Estimated by a model fitted to DFT

* monoclinic HfO2, nearest-neighbor pair of tin replacing a hafnium atom and copper in place of one hafnium atom: ML-HSE06 charge-conserving binding energy for Cu_Hf(-3) + Sn_Hf(-2) → Cu_Hf–Sn_Hf(-5) -0.67 eV
* beta-Ga2O3 in C2/m, W in place of one Ga atom next to a Ga atom at an interstitial site: estimated HSE06 fixed-charge binding energy (q = -1) 1.12 eV
* α-Al2O3, single N interstitial next to Cd substituting for Al: ML-estimated HSE06 binding energy (positive if they attract) (between neutral defects) 2.51 eV
* 4H-SiC, oxygen in place of one silicon atom next to interstitial manganese: ML-HSE06 pair binding energy (O_Si(0) + Mn_i(0) → O_Si–Mn_i(0)) 2.56 eV
* HfZrO4 in Pc, Ge on Zr's site next to interstitial Mn, an ordered alloy: ML-HSE06 binding energy (positive if they attract) (Ge_Zr(-1) + Mn_i(0) → Ge_Zr–Mn_i(-1)) 1.09 eV
* alpha-quartz SiO2, Sn substituting for Si paired with substitutional Ga on the Si site at nearest-neighbour distance: ML-estimated HSE06 binding energy for Ga_Si(-1) + Sn_Si(-1) → Ga_Si–Sn_Si(-2) -1.11 eV